Values estimated by a neural network for known or invented materials (not first-principles results)

With ML-r2SCAN meta-GGA, we obtain for Ti₉Al₂ in C2/m, monoclinic a bulk over shear modulus of 2.0.